{"compound": "Na3BP2", "space_group": "P1", "method": "ML-r2SCAN+rVV10", "electron effective mass mn* (density of states) [m_e]": 2.2}
{"compound": "Ce2(CN2)N2", "space_group": "I4/mmm", "method": "ML-r2SCAN", "electron effective mass mn* (density of states) [m_e]": 17}
{"compound": "CaF₆MgSr", "space_group": "P312", "method": "ML-r2SCAN+U", "electron effective mass mn* (density of states) [m_e]": 0.5}
{"compound": "Zr3H15Mo3N3O4", "space_group": "P-1", "method": "ML-r2SCAN+rVV10", "electron effective mass mn* (density of states) [m_e]": 5}